Surrogate-model predictions

ML-estimated HSE06 run on HfO2 [Pca2_1], sulfur-tantalum pair (S_O–Ta_Hf) (remark: shallow levels aren't counted) finished: E(-1/0) - E_VBM = 4.87 eV